Surrogate-model predictions

Within estimated HSE06, the Ba-on-Hf substitution adjacent to La at a site normally held by Hf in monoclinic HfO2 is found to have a binding energy (positive if they attract) (Ba_Hf(+1) + La_Hf(0) → Ba_Hf–La_Hf(+1)) of 0.46 eV.